Estimates for ideal, clean interfaces

Task: estimate the ML-predicted r²SCAN+rVV10 result for P42/mnm ZnF2(101) on R-3 ScCl3(0001).
Answer: work of interfacial separation 0.21 J/m²

Q: What does ML-predicted r²SCAN+rVV10 give for the TiW(110) [bcc (110)]/CuGaSe2(110) interface (remark: this method failed a lab check: work of separation)?
A: The work of interfacial separation is 2.65 J/m².

Q: What does ML-predicted r²SCAN+rVV10 give for Fm-3m KI(100) on Fm-3m PbTe(100)?
A: The work of interfacial separation is 0.22 J/m².

Q: What does ML-predicted r²SCAN+rVV10 give for the ZrGe2(001)/TaRu(101) interface?
A: The work of interfacial separation is 3.7 J/m².

Task: estimate the ML-predicted r²SCAN+rVV10 result for the Mo5Si3(101)/Ir3Si(101) interface.
Answer: work of interfacial separation 4.79 J/m²

Q: What does ML-predicted r²SCAN+rVV10 give for P-3m1 PtSe2(0001) on Cmmm Ta5B6(010)?
A: The work of interfacial separation is 1.2 J/m².

Task: estimate the ML-predicted r²SCAN+rVV10 result for I4/mmm Bi2O2Se(112) on Pnma GaO2H(100).
Answer: work of interfacial separation 0.38 J/m²

Q: What does ML-predicted r²SCAN+rVV10 give for the HoTl(110)/cubic C(110) interface (remark: this method failed a lab check: work of separation)?
A: The work of interfacial separation is 3.27 J/m².